Learned estimates of DFT results for possibly hypothetical materials (not simulated directly):

When CdS0.3125Se0.6875/InP on InAs(001) is calculated with ML-HSE06 + spin-orbit coupling (remark: this method failed a lab check), the electron barrier from the first layer into the second is 0.14 eV.
We ran ML-DFT (r2SCAN) on Cl2Gd2O7Ta2 (C2/m) and found that its electronic permittivity is 4.56.
We ran ML-DFT (r2SCAN) on a (20-1) slab of Fe4GeO8 (C2/m) (from the bulk band edges) and found that its ionization potential is 8.17 eV.
When Ta on In's site in Ag2In2SeS3 (C2) is calculated with ML-r²SCAN+rVV10 with HSE06 band edges (remark: further charges may be stable), the transition level above valence band (0/-1) is 1.81 eV.
We ran ML-BEEF-vdW, on RPBE's structures on the (001) surface of Fe3Al4 (I4/mmm) and found that its adsorption energy of O by BEEF-vdW is -1.18 eV.
We ran ML-HSE06 + spin-orbit coupling on Si0.84375Ge0.15625/Si0.625Ge0.375 on Si(110) (remark: this method failed a lab check) and found that its hole barrier from the first layer into the second is -0.24 eV.
When manganese(II) ferrocyanide (F-43m) is calculated with ML-DFT (r2SCAN), the electronic permittivity is 3.56.
When β-Al0.5In0.5GaO3/β-Al0.5Ga1.5O3 on β-Al0.5In0.5GaO3(010) is calculated with an ML model of a dielectric-dependent hybrid + spin-orbit coupling (remark: this method failed a lab check), the hole barrier from the first layer into the second is 0.07 eV.
We ran ML-DD-RSH-CAM on bismuth replacing oxygen in AsBeKO4 (Pna21) (remark: further charges may be stable) and found that its transition level above valence band (+1/0) is 5.49 eV.
When Sm2GdMg (Pc) is calculated with ML-DFT (r2SCAN), the shear modulus is 20.7 GPa.
We ran ML-r²SCAN+rVV10 on glassy Si0.63P0.37O1.81N0.25 (remark: a learned potential made the glass) and found that its density is 2.42 g/cm³.
When Ti(0001) on BN(0001) (layered boron nitride structure) is calculated with ML-r²SCAN+rVV10 with HSE06 band edges, the electron barrier is 2.60 eV.
We ran ML-r²SCAN+rVV10 on CsAuS2 (cesium gold sulfide) (P4/mbm) and found that its mean electron effective mass is 0.88 electron masses.
When the NbB(010) (CrB structure)/W(110) interface is calculated with ML-r²SCAN+rVV10 (remark: this method failed a lab check), the work of separation is 5.14 J/m².
We ran ML-r²SCAN+rVV10 on the MgGa2O4(001) (spinel structure)/Nb(110) interface (remark: this method failed a lab check) and found that its work of separation is 1.55 J/m².
We ran ML-DFT (r2SCAN) on a (100) slab of lead(II) selenide (Fm-3m) and found that its surface energy is 0.22 J/m².
We ran ML-r²SCAN with HSE06 band edges on NiAs on 4H-SiC(000-1) (remark: this method failed a lab check) and found that its electron barrier is 1.39 eV.
We ran ML-DFT (r2SCAN) on C2TeY2 (Cmcm) and found that its shear modulus is 43.6 GPa.
When the TiO2-terminated BaTiO3(001) (cubic perovskite structure)/Al3Sc(111) interface is calculated with ML-r²SCAN+rVV10 (remark: this method failed a lab check), the work of separation is 1.74 J/m².
When a (010) slab of calcium metatantalate (Pbcn) is calculated with ML-DFT (r2SCAN), the ionization potential is 7.74 eV.
When ScNi2Ga on an AlGaN2(10-10) substrate is calculated with ML-DFT (r2SCAN), the interface energy is 0.29 J/m².
When Mn2CoSnC (manganese cobalt tin carbide) (C2/m) is calculated with ML-r²SCAN, quasi-harmonic to first order, the mean linear thermal expansion at 300 K by r2SCAN is 12.5 10⁻⁶/K.
When the PdTe2/HfSe2 monolayer junction is calculated with ML-r²SCAN+rVV10, the unrelaxed work of separation is 0.26 J/m².
We ran ML-DFT (r2SCAN) on the (100) surface of Cs3SnF7 (P4/mbm) (from the bulk band edges) and found that its ionization potential is 6.45 eV.
We ran an ML model of the study of adsorption in HSE06+D4 (starting from r²SCAN's structures) on a (111) slab of calcium (Fm-3m) and found that its adsorption energy of H by HSE06+D4 is -0.91 eV.
When the WC-terminated W2C(110) (ζ-Fe2N structure)/Bi(0001) interface is calculated with ML-r²SCAN+rVV10 (remark: this method failed a lab check), the work of separation is 1.62 J/m².
We ran ML-r²SCAN with HSE06 band edges on interstitial bismuth in BiZnO3 (bismuth zinc oxide) (P-1) (remark: further charges may be stable) and found that its transition level above valence band (+1/0) is 1.83 eV.
When a dilute N solute in Ge (R-3m) is calculated with ML-r²SCAN+rVV10, the heat of solution from its element is 2.05 eV.
We ran ML-DFT (r2SCAN) on Fe4GaSb (iron gallium antimonide) (R3) and found that its bulk modulus is 118 GPa.
We ran ML-hybrid DFT (HSE06) on Al3As3CSi (P21) and found that its estimated band gap is 1.82 eV.
We ran ML-r²SCAN+rVV10 with HSE06 band edges on N on B's site in CaB2N2H10 (C2) (in the growth that favours it most) (remark: further charges may be stable) and found that its formation energy with Fermi level in mid gap is 1.81 eV.
When glassy SiO2–P2O5–K2O (74.2 mol% SiO2, 22.6 mol% P2O5, 3.1 mol% K2O) is calculated with ML-DFT (r2SCAN) (remark: a learned potential made the glass), the static dielectric constant is 4.39.